Surrogate-model predictions

## baddeleyite (ZrO2), substitutional Mg on the Zr site and the Na_Zr substitutional defect side by side
ML-estimated HSE06 results
defect-pair binding energy for Mg_Zr(-2) + Na_Zr(-1) → Mg_Zr–Na_Zr(-3): 0.49 eV

## cubic AlAs, Hf_Al substitutional defect directly beside a single F atom replacing As
surrogate HSE06 results
binding energy (positive if they attract) (F_As(+2) + Hf_Al(+1) → F_As–Hf_Al(+3)): -0.29 eV

## alpha-quartz GeO2 [P3121], single Fe atom replacing Ge and an extra F atom between lattice sites on neighbouring sites
surrogate HSE06 results
remark: shallow levels aren't counted
0/-1 level, VBM-referenced: 2.12 eV

## cubic Y2O3 [Ia-3], nearest-neighbor pair of selenium replacing an oxygen atom and gallium at an yttrium site
ML-HSE06 results
remark: shallow levels aren't counted
transition level below conduction band (+4/+2): 4.98 eV